The following values are all machine-learning estimates of the named functional's results, rather than calculations or measurements. Some random noise has been added.

Using ML-r2SCAN+rVV10, we find that the relaxed separation work (lower of the values for leaving the impurity on the film or on the substrate) for the Cr(110)/rock salt-type VC(001) junction incorporating P at 10.4 atoms per nm² (remark: this method has passed no lab check, and failed one on pairs that react) is 1.1 J/m².
The work of separation (relaxed separated slabs minus the joined interface, per unit area, with the impurity on its preferred side) that ML-DFT (r2SCAN) assigns to Zr-terminated orthorhombic perovskite-type CaZrO₃(010) covered first with 11.4 atoms of C per square nanometre and then with Ru(0001) (remark: not checked against measurements) is about 1.18 J/m².
For the work of separation (relaxed, with the impurity staying on whichever surface gives the lower energy) of Pb(001) bonded to ζ-Fe2N-type Mo₂C(101) with 8.6e14 Cl atoms per square centimetre in between (remark: not checked against measurements), ML-DFT (r2SCAN) yields 0.1 J/m².
Evaluating the relaxed film-substrate work of separation for the interface between Rh(111) and SiO₂(101) (α-cristobalite type) containing 0.50 ML of Mg (remark: not checked against measurements) with ML-DFT (r2SCAN) gives 1.22 J/m².
The relaxed work of separation (impurity left on the energetically preferred surface) obtained with ML-DFT (r2SCAN) for the TiN(001)/FeSi-type CoSi(001) junction incorporating O at a dose of 1.3e15 cm^-2 (remark: not checked against measurements) is 2.33 J/m².
With exchange and correlation described by ML-r2SCAN+rVV10, the work of separation (relaxed separated slabs minus the joined interface, per unit area, with the impurity on its preferred side) for W(110) bonded to fluorite-type CaF₂(111) with O at a coverage of 0.36 ML in between (remark: this method failed a lab check: a work of adhesion's change between two substrates) is 0.5 J/m².
[ML-r2SCAN+rVV10] The relaxed work of separation for the Ni(111)/rhombohedral trifluoride-type AlF₃(112̄0) boundary decorated with 2.9 N atoms per square nanometre (remark: this method failed a lab check: a work of adhesion's change between two substrates) is 0.3 J/m².
The ML-r2SCAN+rVV10 result for the relaxed film-substrate work of separation of the Pt(111)/Ti-terminated 211 MAX-type Ti₂AlC(0001) junction incorporating B at a dose of 3.5e14 cm^-2 (remark: this method has passed no lab check, and failed one on pairs that react) is 6.1 J/m².
Using ML-r2SCAN+rVV10, we find that the relaxed work of adhesion for GeO₂(110) (rutile type) coated with CuPd(110), with a sheet density of 3.7e14 H atoms per cm² at the boundary (remark: this method failed a lab check: a work of adhesion's change between two substrates) is about 1.22 J/m².
ML-DFT (r2SCAN) | the Au(111)/rock salt-type KCl(001) boundary decorated with Cl at 2.6 atoms per nm² (remark: not checked against measurements) | relaxed work of separation | 0.2 J/m²
In the ML-DFT (r2SCAN) description of Bi(0001) on TiSi₂(010) (C49 type) with 1.3e15 S atoms per square centimetre where the two meet (remark: not checked against measurements), the relaxed work of separation is about 0.1 J/m².
This section concerns an interface holding 5.0 Mn atoms per square nanometre between Cd(0001) and SiC(110) (zinc blende type) (remark: this method failed its lab check), whose work of separation (relaxed, with the impurity staying on whichever surface gives the lower energy) in ML-r2SCAN+rVV10 is 1.94 J/m².
According to ML-r2SCAN+rVV10, the interfacial work of separation (both surfaces relaxed, impurity retained by the one that binds it more strongly) for TiN(001)/FeSi-type CoSi(001) with a sheet density of 3.9e14 C atoms per cm² between film and substrate (remark: this method has passed no lab check, and failed one on pairs that react) equals about 1.93 J/m².
When In(101) on lithium niobate-type LiNbO₃(112̄0) with an amount of Mn equivalent to 0.44 ML where the two meet (remark: this method failed a lab check: a work of adhesion's change between two substrates) is treated with ML-r2SCAN+rVV10, the work of separation (relaxed separated slabs minus the joined interface, per unit area, with the impurity on its preferred side) is about 0.59 J/m².
[ML-r2SCAN+rVV10] The relaxed work of adhesion for Sn(100)/wurtzite-type ZnO(101̄0) with 11.1 atoms/nm² of Mn between film and substrate (remark: this method failed a lab check: a work of adhesion's change between two substrates) is about 1.34 J/m².
The table lists the ML-r2SCAN+rVV10 relaxed work of separation (cost per unit area of detaching the film, with the impurity on the more favourable face) for the Co(0001)/Al-terminated γ-LiAlO2-type LiAlO₂(101) interface after the addition of N at 0.56 monolayer coverage (remark: this method failed a lab check: a work of adhesion's change between two substrates) as 1.1 J/m².
Here the impurity-modified work of separation for the AgMg(110)/rutile-type IrO₂(100) boundary decorated with 9.4e14 H atoms per square centimetre (remark: this method has passed no lab check, and failed one on pairs that react) is given by ML-r2SCAN+rVV10 as 2.72 J/m².
Based on ML-r2SCAN+rVV10, the relaxed separation energy per unit area for a layer of Cr(110) on a substrate of A-type sesquioxide-type La₂O₃(0001) with S at an areal density of 14.0 nm^-2 sandwiched between them (remark: this method failed a lab check: a work of adhesion's change between two substrates) is estimated at about 0.5 J/m².
